ML WSSe (Se side down)/ZrC(100) by ML-r²SCAN+rVV10 with HSE06 band edges (remark: this method failed a lab check) → Schottky barrier height for electrons 0.7 eV
ML MoSe2/WSi2(110) by ML-r²SCAN+rVV10 with HSE06 band edges (remark: this method failed a lab check) → Schottky barrier height for electrons 0.6 eV
ML PtTe2/Au(100) by ML-r²SCAN+rVV10 with HSE06 band edges (remark: this method failed a lab check) → Schottky barrier height for electrons 0.8 eV
ML Bi2Se3/ZrTe2 by ML-r²SCAN+rVV10 with HSE06 band edges (remark: this method failed a lab check) → Schottky barrier height for electrons -0.4 eV